Approximate values: calculated results with some random noise added.

Q: What is the approximate r2SCAN energy of segregation from the silicon interior to the interface for an interfacial Pb_Ge or Pb_Si defect in the Si<sub>0.5</sub>Ge<sub>0.5</sub>/Si(110) heterostructure (1.19×10¹⁴ per cm²) (remark: the alloy is an ordered stand-in)? A: about 0.1 eV.
As for the Ru(Ag) alloy at 550 K, the GB segregation energy at the energetically preferred site with approximate r2SCAN comes out at -0.70 eV.
Entry for Te on Si's site next to a vacancy of Si in diamond cubic Si (Fd-3m): approximate r2SCAN binding energy for Te<sub>Si</sub><sup>+</sup> + V<sub>Si</sub><sup>-</sup> ⇌ (Te<sub>Si</sub>-V<sub>Si</sub>)<sup>0</sup> (isolated defects minus complex) = about 2.36 eV.
This section concerns interstitial Al diffusion in zinc blende BN (+3 charge state), whose migration energy (E<sub>m</sub>) for three-dimensional transport in approximate r2SCAN is about 2.36 eV.
The approximate r2SCAN number for the energy of segregation from the germanium interior to the interface of C in place of Ge or Si at the interface of Ge on Si(110) (1.59×10¹⁴ per cm²) is -0.3 eV.
Approximate r2SCAN+rVV10 with HSE06 band edges predicts the ΔE<sub>v</sub> (bottom layer relative to the top layer) for monolayer germanium diiodide stacked on monolayer BiITe (remark: this method failed a lab check: barrier for holes) to be about 0.59 eV.
Approximate r2SCAN puts the highest solute-jump saddle-point energy E<sub>sp</sub> for Zn migration by the vacancy mechanism in GaSb (F-43m, zinc-blende, on Ga's site, paired with a vacancy of Ga, charge -4) (remark: The guest and the vacancy have formal charges of one sign, so they may repel, and be kept together only by the definition) at 0.98 eV.
For the highest solute-jump saddle-point energy E<sub>sp</sub> for N-vacancy-assisted migration of N-site As in orthorhombic Si<sub>2</sub>N<sub>2</sub>O (+1 charge state) (remark: The program warned of excitonic_instability at the lowest form or on the highest hop, so an electronic state may not be the lowest; At the highest saddle the closed shell isn't the lowest electronic state), the approximate HSE06 value is about 4.3 eV.
The segregation energy with respect to a bulk site for a-Ti<sub>0.50</sub>Si<sub>0.50</sub>/Si contact sample #1 with Si-site Al in the film (site #7, neighbors 6 × Ti, 2 × Si), according to approximate HSE06 + SOC, is -1.0 eV.
For a Ba<sub>0.5</sub>Sr<sub>0.5</sub>Zr<sub>0.75</sub>Ti<sub>0.25</sub>O<sub>3</sub>/PbZr<sub>x</sub>Sn<sub>1−x</sub>O<sub>3</sub> (x = 0.5) heterostructure, coherently strained to (001)-oriented Ba<sub>0.5</sub>Sr<sub>0.5</sub>Zr<sub>0.75</sub>Ti<sub>0.25</sub>O<sub>3</sub>, the ΔE<sub>v</sub> (first layer relative to the second layer) at the approximate dielectric-dependent hybrid + SOC level of theory is about -0.91 eV.
Turning to the complex formed by a substitutional F impurity at the O site and an O monovacancy (F<sub>O</sub>–V<sub>O</sub>) in rutile SnO<sub>2</sub> (P4<sub>2</sub>/mnm, no. 136), the approximate HSE06 metastable (3+/2+) charge transition level below the CBM amounts to 0.9 eV.
